Surrogate-model predictions

Calculations on vacancy-mediated O_Si (V_Si partner) [+2] in 3C-SiC with estimated r2SCAN yield an activation energy for migration of 7.34 eV.